Output of a DFT surrogate for materials that may not exist.

Zr4I6Cl3F3 (P-1) by ML-r2SCAN+rVV10 → hole eff. mass 3.8 m_e
tetragonal C1 Ga2 S1 (I-42d) by ML-r2SCAN meta-GGA → hole eff. mass 0.72 m_e
triclinic Cu2 Nb1 O24 P6 V3 (P1) by ML-r2SCAN+U → hole eff. mass 23.0 m_e
monoclinic Ba6 Cs3 F18 Li2 Na1 (P2<sub>1</sub>/c) by ML-r2SCAN meta-GGA → hole eff. mass 14.7 m_e
triclinic Hg2 O6 Sc1 V1 (P1) by ML-r2SCAN meta-GGA → hole eff. mass 2.32 m_e
tetragonal Li6 Mg1 Te4 (P4<sub>2</sub>/nmc) by ML-r2SCAN meta-GGA → hole eff. mass 1.01 m_e
triclinic C<sub>8</sub>H<sub>2</sub>O<sub>3</sub>Br<sub>2</sub> (P-1) by ML-r2SCAN+rVV10 → hole eff. mass 4.4 m_e
tetragonal As1 Cs2 Ge4 Na9 P4 (I4<sub>1</sub>/amd) by ML-r2SCAN meta-GGA → hole eff. mass 1.64 m_e
orthorhombic H6 I2 Mn1 N2 (Pnma) by ML-r2SCAN+U+rVV10 → hole eff. mass 1.87 m_e
tetragonal As1 Na2 Rb1 S4 (I-42m) by ML-r2SCAN+rVV10 → hole eff. mass 2.30 m_e
Zn2NiCl6 (C2/m) by ML-r2SCAN+U+rVV10 → hole eff. mass 2.47 m_e
rhombohedral F9 K1 Ni2 Ra2 (R3m) by ML-r2SCAN+U → hole eff. mass 14.0 m_e
monoclinic Ag21 Bi8 Li3 S24 (C2/c) by ML-r2SCAN meta-GGA → hole eff. mass 1.57 m_e
triclinic C3 In2 K3 N15 Sn6 (P-1) by ML-r2SCAN meta-GGA → hole eff. mass 3.13 m_e
orthorhombic H6 I2 Mg1 N2 (Pmm2) by ML-r2SCAN+rVV10 → hole eff. mass 1.22 m_e
tetragonal O1 S1 Sb2 Sr5 (P4/mmm) by ML-r2SCAN+rVV10 → hole eff. mass 0.40 m_e
FrRb3K2F6 (C2/m) by ML-r2SCAN meta-GGA → hole eff. mass 5.6 m_e
K3CdH5 (I4/mcm) by ML-r2SCAN meta-GGA → hole eff. mass 1.49 m_e
monoclinic Cl6 Co1 Cs1 Y1 (C2) by ML-r2SCAN+U+rVV10 → hole eff. mass 10.6 m_e
orthorhombic Ga2 O5 Zr1 (Pnma) by ML-r2SCAN meta-GGA → hole eff. mass 4.0 m_e
rhombohedral Br3 I3 Sc6 Se4 Te2 (R3m) by ML-r2SCAN+rVV10 → hole eff. mass 0.75 m_e
La4Ni2ThTe8 (I-4) by ML-r2SCAN+rVV10 → hole eff. mass 1.68 m_e
tetragonal Ag3 F16 In1 Rb4 Zn3 (P4mm) by ML-r2SCAN+rVV10 → hole eff. mass 3.20 m_e
hexagonal Mo4 O26 S4 Tm4 (P-62c) by ML-r2SCAN meta-GGA → hole eff. mass 6.8 m_e